Output of a DFT surrogate for possibly hypothetical materials.

Compound & Functional & Remark & Electron Schottky barrier [eV] \\
\hline
Pm-3m SrMg(100) on Cc Cu2GeSe3(010) & ML-r2SCAN+rVV10 with HSE06 band edges & this method failed a lab check & -0.20 \\
Fd$\bar{3}$m SrPd$_{2}$(111) deposited on P$\bar{4}$m2 InGaP$_{2}$(001) [zincblende (100)] & ML-r2SCAN+rVV10 with HSE06 band edges & this method failed a lab check & 0.87 \\
Fm$\bar{3}$m Ag(111) deposited on I$\bar{4}$ ZnGa$_{2}$Se$_{4}$(100) & ML-r2SCAN+rVV10 with HSE06 band edges & this method failed a lab check & 1.19 \\
I4/mcm Ta$_{2}$Ni(110) deposited on Ia$\bar{3}$ Lu$_{2}$O$_{3}$(100) & ML-r2SCAN+rVV10 with HSE06 band edges & this method failed a lab check & 1.23 \\
P6$_{3}$/mmc Ti(0001) deposited on P$\bar{4}$m2 HgCdTe$_{2}$(100) [zincblende (110)] & ML-r2SCAN+rVV10 with HSE06 band edges & this method failed a lab check & -0.54 \\
Pbam Y$_{4}$C$_{5}$(010) deposited on Fm$\bar{3}$m Rb$_{2}$Te(111) & ML-r2SCAN+rVV10 with HSE06 band edges & this method failed a lab check & 0.17 \\
Fm-3m ZrB12(100) on I4mm BaSrTi2O6(110) [perovskite (100)] & ML-r2SCAN+rVV10 with HSE06 band edges & this method failed a lab check & 0.27 \\
P4/mmm MnPt(110) deposited on Pnma PbBr$_{2}$(001) & ML-r2SCAN+rVV10 with HSE06 band edges & this method failed a lab check & 0.88 \\
P$\bar{6}$2m Pd$_{2}$Si(11$\bar{2}$1) deposited on P6$_{3}$/mmc Sc$_{2}$O$_{2}$S(0001) & ML-r2SCAN+rVV10 with HSE06 band edges & this method failed a lab check & 1.16 \\
P42/mnm RuO2(110) on P63mc InN(11-20) & ML-r2SCAN+rVV10 with HSE06 band edges & this method failed a lab check & -0.41 \\
Pnma Ni$_{3}$B(011) deposited on Fm$\bar{3}$m NaF(100) & ML-r2SCAN+rVV10 with HSE06 band edges & this method failed a lab check & 3.34 \\
Fm-3m VN(100) on R-3m B(01-12) & ML-r2SCAN+rVV10 with HSE06 band edges & this method failed a lab check & 1.58 \\
Fm-3m HfN(100) on Cmce KO(010) & ML-r2SCAN+rVV10 with HSE06 band edges & this method failed a lab check & 1.09 \\
Pm-3m LaCd(110) on P4/nmm BaZrN2(001), fit 2 & ML-r2SCAN+rVV10 with HSE06 band edges & this method failed a lab check & 0.15 \\
Ibam Ti$_{6}$Ge$_{5}$(010) deposited on F$\bar{4}$3m AlSb(110) & ML-r2SCAN+rVV10 with HSE06 band edges & this method failed a lab check & 0.86 \\
Fm$\bar{3}$m ZrN(100) deposited on P6$_{3}$mc ZnO(11$\bar{2}$0) & ML-r2SCAN+rVV10 with HSE06 band edges & this method failed a lab check & -0.17 \\
I4/mmm Gd$_{2}$BiO$_{2}$(101) deposited on I$\bar{4}$2d AgGaS$_{2}$(110) & ML-r2SCAN+rVV10 with HSE06 band edges & this method failed a lab check; 4f levels left out & 0.63 \\
R-3m Pt2Te3(0001) on Fd-3m Ge(111) & ML-r2SCAN+rVV10 with HSE06 band edges & this method failed a lab check & 0.54 \\
P4/mmm FeNi(101) deposited on R3m MoS$_{2}$(0001) & ML-r2SCAN+rVV10 with HSE06 band edges & this method failed a lab check & 0.59 \\
Fm$\bar{3}$m Cu(100) deposited on I$\bar{4}$2m Cu$_{2}$HgGeTe$_{4}$(001) & ML-r2SCAN+rVV10 with HSE06 band edges & this method failed a lab check & -0.01 \\
P6$_{3}$/mmc Tm(0001) deposited on R$\bar{3}$m Bi$_{2}$Se$_{3}$(0001) & ML-r2SCAN+rVV10 with HSE06 band edges & this method failed a lab check; 4f levels left out & -0.57 \\
Pnma Ru$_{2}$Si(001) deposited on P6$_{3}$mc GaN(10$\bar{1}$0) & ML-r2SCAN+rVV10 with HSE06 band edges & this method failed a lab check & 1.19 \\
Fm$\bar{3}$m Al(100) deposited on Ia$\bar{3}$ Gd$_{2}$O$_{3}$(110) & ML-r2SCAN+rVV10 with HSE06 band edges & this method failed a lab check; 4f levels left out & 1.13 \\
P4/mmm Sr2Nb5O9(001) on P4/nmm PbBrF(001), fit 2 & ML-r2SCAN+rVV10 with HSE06 band edges & this method failed a lab check & -0.31 \\